Estimates for ideal, clean interfaces

[ML-predicted r²SCAN+rVV10] ScAlN₂(010) [Pmc2₁] [wurtzite (10-10)] covered by dinickel boride (101) [I4/mcm] (remark: this method failed a lab check: work of separation): work of separation per unit area = 2.7 J m-2